ML estimates for known or invented materials (not simulated directly).

When Fm-3m NaCl(100) on C2/m As2Te3(001), fit 2 is calculated with ML-r2SCAN+rVV10 with HSE06 band edges, the valence offset (film less substrate) is -2.8 eV.
We ran ML-r2SCAN+rVV10 with HSE06 band edges on cubic SiC<sub>2</sub>N<sub>4</sub> (100) on top of cubic BP (110) and found that its valence offset (film less substrate) is -1.7 eV.
We ran ML-r2SCAN+rVV10 with HSE06 band edges on R-3c RhF3(10-14) on Fd-3m Ag2MoO4(110) and found that its valence offset (film less substrate) is -0.3 eV.
When cubic ZnS (110) on top of hexagonal WSe<sub>2</sub> (0001) is calculated with ML-r2SCAN+rVV10 with HSE06 band edges, the valence offset (film less substrate) is -1.6 eV.